Surrogate-model predictions

| formula | symmetry | system | functional | remark | result |
|---|---|---|---|---|---|
| ZB indium phosphide | - | Ag-for-In substitution adjacent to a P-on-In antisite defect | ML-HSE06 hybrid DFT | shallow levels aren't counted | donor ionization energy (+1/0) 1.2 eV |
| h-boron nitride | - | vacant B site adjacent to the Ni interstitial | ML-predicted HSE06 hybrid DFT | shallow levels aren't counted | (-1/-2) charge transition level above the VBM 4.92 eV |
| α-quartz SiO2 | P3221 | vacancy of Si next to interstitial K | estimated HSE06 hybrid DFT | - | E_bind (> 0 is attractive) for Va_Si[0] + K_i[+1] → (Va_Si–K_i)[+1] 1.13 eV |
| 3C-SiC | F-43m | Sc on Si's site next to interstitial H | ML-HSE06 hybrid DFT | - | E_bind (> 0 is attractive) for Sc_Si[-1] + H_i[+1] → (Sc_Si–H_i)[0] 1.75 eV |
| monoclinic hafnium oxide | P2_1/c, monoclinic | Zr-for-Hf substitution adjacent to the Na interstitial | estimated HSE06 hybrid DFT | - | E_bind (> 0 is attractive) for Fermi level in the middle of the gap 0.04 eV |
| 2H-molybdenum disulfide | - | I-for-S substitution adjacent to a Nb-for-Mo substitution | surrogate HSE06 hybrid DFT | - | E_bind (> 0 is attractive) for I_S[+1] + Nb_Mo[-1] → (I_S–Nb_Mo)[0] 0.56 eV |
| monoclinic zirconia | - | C-for-Zr substitution adjacent to a N-for-O substitution | ML-estimated HSE06 hybrid DFT | - | E_bind (> 0 is attractive) for neutral pair from neutral constituents 1.25 eV |
| diamond-cubic germanium | Fd-3m, cubic | H interstitial adjacent to the K interstitial | estimated HSE06 hybrid DFT | - | E_bind (> 0 is attractive) for neutral pair from neutral constituents 1.34 eV |